Surrogate-model predictions for possibly hypothetical materials (not calculations)

When Zn$_3$Cd$_3$Se$_4$SO in P-1, no. 2 is calculated with ML-r2SCAN meta-GGA, the modulus of rigidity (G) is 20.8 GPa.

When the Y-V-Re compound Y$_2$VRe$_3$ in P-31m, no. 162 is calculated with ML-r2SCAN meta-GGA, the modulus of rigidity (G) is 55 GPa.